# Values estimated by a neural network

[ML-r2SCAN+U] V3Zn2Cd10O15 (#8): spontaneous magnetization = 0.010 T
[ML-r2SCAN+U] MnFe4O5 (P-1): spontaneous magnetization = 0.001 T